{"compound": "(110) tetragonal Ni8W surface", "space_group": "I4/mmm", "method": "ML-DFT-r2SCAN", "surface energy [J/m²]": 2.45}
{"compound": "stack with a mixed oxide of vanadium (50%) and dysprosium (50%) between amorphous SiO2 and amorphous HfO2", "method": "ML-DFT-r2SCAN", "remark": "a learned potential made the glass; this method failed a lab check; the HfO2 is largely crystalline", "threshold shift [V]": -0.221}
{"compound": "Na2NiCoF6", "space_group": "P21/c", "method": "ML-r²SCAN+U", "hole mass [m_e]": 14.7}
{"compound": "Zr6SnSi2", "space_group": "Pnma", "method": "ML-DFT-r2SCAN", "resistivity at 300 K [μΩ cm]": 87}
{"compound": "a-Ge-Te (36 at.% Te, balance Ge)", "method": "ML-r²SCAN+rVV10", "remark": "a learned potential made the glass", "formation energy [eV/atom]": 0.12}
{"compound": "Be (10-11) contact on BaF2 (110), lattice match 2", "method": "ML-r²SCAN+rVV10 with HSE06 band edges", "remark": "this method failed a lab check", "electron barrier [eV]": 3.22}
{"compound": "Hf3AlN (001) grown on Pd4S (100)", "method": "ML-r²SCAN+rVV10", "remark": "this method failed a lab check", "work of separation [J/m²]": 4.83}
{"compound": "orthorhombic GaY3S6", "space_group": "Cmc2_1", "system": "substitutional vanadium on the gallium site", "method": "ML-r²SCAN with HSE06 band edges", "remark": "further charges may be stable", "transition level above valence band (0/-1) [eV]": 2.35}
{"compound": "a-Mo-Si-P-Ta (30 at.% Si, 18 at.% P and 16 at.% Ta, balance Mo)", "method": "ML-DFT-r2SCAN", "remark": "a learned potential made the glass", "density [g/cm³]": 8.58}
{"compound": "Ba3As14 (010)/Si (100) heterojunction, lattice match 3", "method": "ML-r²SCAN+rVV10 with HSE06 band edges", "valence offset (film less substrate) [eV]": -0.42}
{"compound": "BaCuSi2P3", "space_group": "P21/m", "system": "C on P's site", "method": "ML-r²SCAN with HSE06 band edges", "remark": "further charges may be stable", "transition level above valence band (0/-1) [eV]": 0.08}
{"compound": "amorphous Sb42Zr34B24 oxide", "method": "ML-DFT-r2SCAN", "remark": "a learned potential made the glass", "static dielectric constant": 14.5}
{"compound": "tetragonal Sn2Ti3C5", "space_group": "I4/mmm", "method": "ML-r²SCAN+rVV10", "energy of formation [eV per atom]": -0.26}
{"compound": "FePd (100) grown on MgS (100)", "method": "ML-r²SCAN+rVV10", "remark": "this method failed a lab check", "work of separation [J/m²]": 1.26}
{"compound": "amorphous silicon titanium magnesium oxide (Si0.92Ti0.05Mg0.03O1.97)", "method": "an ML model of a learned potential", "density [g/cm³]": 2.18}
{"compound": "Ba2Ti4O9F2", "space_group": "C2/m", "system": "Nb on Ti's site", "method": "ML-DFT-HSE06", "remark": "further charges may be stable", "transition level above valence band (+1/0) [eV]": 3.75}